Estimates from a network trained on simulations for possibly hypothetical materials.

formula & symmetry & case & method & isotopically pure lattice thermal conductivity [W/(m K)] \\
\hline
CaIn$_2$O$_4$ & Pnma & temp. 300 K & ML-DFT-r2SCAN & 4.1 \\